Estimated by a model fitted to DFT

## NiSi, H(i), orthorhombic
surrogate r2SCAN results
migration barrier: 0.57 eV

## zinc-blende GaSb, interstitial Si atom in the +2 charge state
ML-r2SCAN results
energy barrier for diffusion (excluding formation): 0.95 eV

## Al2O3 (C2/m), migration of interstitial S, θ-phase, charge +2
estimated r2SCAN results
migration energy: 0.75 eV

## BN, interstitial Be atoms, q = +2, zinc-blende
estimated HSE06 results
migration barrier: 1.5 eV

## CaF2 (Fm-3m), mobile interstitial N in the 0 charge state, fluorite-type
ML-predicted HSE06 results
activation energy for migration: 0.7 eV

## silicon, diffusing Mn interstitials, q = +3
ML-estimated r2SCAN results
long-range migration barrier: 0.99 eV

## α-quartz SiO2, Lu_int in the +3 charge state
ML-HSE06 results
migration energy: 0.67 eV

## YF3, 0 state of Cd on interstitial sites, orthorhombic
estimated HSE06 results
migration barrier: 0.9 eV

## zinc blende gallium arsenide, interstitial vanadium diffusion, singly positive
ML-estimated HSE06 results
migration barrier: 1.01 eV

## HfZrO4, interstitial Cr atoms [+3], ordered ferroelectric
surrogate HSE06 results
migration energy: 2.71 eV

## Si2N2O, Hf atom at an interstitial site in the 0 charge state, orthorhombic
ML-estimated r2SCAN results
rate-limiting migration barrier: 1.21 eV

## LaAlO3 (R-3c), Mn migration by the interstitial mechanism, rhombohedral, charge +2
ML-predicted r2SCAN results
kinetic barrier to long-range diffusion: 1.55 eV

## LiTaO3 (R3c), Br atom at an interstitial site carrying total charge -1, rhombohedral
estimated HSE06 results
energy barrier for diffusion (excluding formation): 1.04 eV

## germanium, Au interstitial in the +1 charge state
ML-HSE06 results
migration barrier: 0.18 eV

## YOF (R-3m), migration of interstitial S, rhombohedral, charge 0
ML-estimated r2SCAN results
long-range migration barrier: 1.11 eV

## SiC (F-43m), O_C + V_C complex in charge state -2, 3C
ML-r2SCAN results
migration barrier: 4.21 eV

## C (Fd-3m), interstitial magnesium diffusion, diamond-cubic, charge 0
ML-predicted HSE06 results
migration barrier: 1.88 eV

## La2O3, Te interstitial in charge state +6, hexagonal
ML-predicted r2SCAN results
migration barrier: 2.57 eV

## GaP, Sn in interstitial configuration, q = +1, zinc-blende
ML-estimated HSE06 results
energy barrier for diffusion (excluding formation): 1.17 eV

## InGaZnO4 (P2/m), vanadium migration by the interstitial mechanism, ordered crystalline, charge +5
estimated HSE06 results
migration barrier: 1.62 eV

## wurtzite ZnO, Ni in interstitial configuration, q = 0
surrogate HSE06 results
migration barrier: 0.71 eV

## MgO (Fm-3m), interstitially diffusing I in the -1 charge state, rock-salt
estimated r2SCAN results
migration barrier: 1.79 eV

## GaN (P63mc), P migration by the interstitial mechanism, wurtzite, charge +5
surrogate HSE06 results
diffusion barrier: 2.48 eV

## InGaAs2 (P-4m2), Sn(i)^+1, ordered zinc-blende
ML-r2SCAN results
kinetic barrier to long-range diffusion: 0.67 eV

## Ga2O3, As_int with charge +1, β-phase
ML-predicted HSE06 results
migration enthalpy: 0.63 eV

## ZrSiO4 (I41/amd), Ge migration by the interstitial mechanism, zircon-type, charge 0
estimated HSE06 results
hopping barrier for long-range diffusion: 0.4 eV

## ZrO2 (P42/nmc), Si interstitial carrying total charge -2, tetragonal
estimated r2SCAN results
energy barrier for diffusion (excluding formation): 1.33 eV

## HfO2, interstitial Br in the +3 charge state, polar orthorhombic
ML-predicted HSE06 results
rate-limiting migration barrier: 1.72 eV

## SnO2, substitutional Te on the O sublattice diffusing with a O vacancy, q = 0, rutile
ML-predicted HSE06 results
long-range migration barrier: 3.34 eV

## ZnS, interstitial Ti atoms, q = +2, zinc-blende
ML-predicted r2SCAN results
migration enthalpy: 1.23 eV

## zinc-blende InP, interstitial Al in the +3 charge state
ML-estimated r2SCAN results
migration enthalpy: 1.45 eV

## ZnTe, interstitially diffusing Nb [+2], zinc-blende
ML-HSE06 results
diffusion barrier: 1.15 eV